Machine-learning estimates, not calculations

{"compound": "polar orthorhombic HfO2", "system": "substitutional In on the Hf site in the first coordination shell of Li at a site normally held by Hf", "method": "estimated HSE06", "binding energy of the -4 complex [eV]": -0.34}